At the ML-r2SCAN level, Li6Pa7O18 (space group Cmcm) shows a C11 of 232 GPa.

According to ML-r2SCAN+rVV10, C7H5IN2 (space group P21/c) has a splitting between the lowest and second-lowest conduction bands of 0.0 eV.